Estimates for ideal, clean interfaces

compound  functional  remark  W<sub>sep</sub> [J m-2]
I-42d CuGaS2(110) on Pnma YAlO3(001)  ML-estimated r2SCAN+rVV10  -  1.52
P4/nmm LiOH(001) on F-43m BeTe(110)  ML-estimated r2SCAN+rVV10  -  0.18
RbBr(100) (Fm3̄m)/Cu₂ZnGeS₄(001) (I4̄2m)  ML-estimated r2SCAN+rVV10  -  0.32
R-3c Zr3O(10-11) on P63/mcm Zr5Al3C(10-11)  ML-estimated r2SCAN+rVV10  -  3.19
film of orthorhombic Y<sub>3</sub>Ge<sub>4</sub>(001) on rhombohedral Sr<sub>2</sub>NI(0001)  ML-estimated r2SCAN+rVV10  this method failed a lab check: work of separation  0.46
film of tetragonal Hf<sub>2</sub>Si(001) on tetragonal NbRu(101)  ML-estimated r2SCAN+rVV10  -  4.34
film of cubic ZnTe(110) on orthorhombic LaYO<sub>3</sub>(100)  ML-estimated r2SCAN+rVV10  -  1.16
film of tetragonal Sr<sub>3</sub>Ti<sub>2</sub>O<sub>7</sub>(001) on tetragonal ZnAl<sub>2</sub>Se<sub>4</sub>(001)  ML-estimated r2SCAN+rVV10  -  1.23